A fitted model's guesses for materials that may not exist.

We ran ML-r2SCAN with HSE06 band edges on copper in an interstitial position in yttrium fluoride (YF₃) (space group P6₃/m) (optimal growth conditions for forming the defect) (remark: further charges may be stable) and found that its E_form (EF at midgap) is 1.54 eV.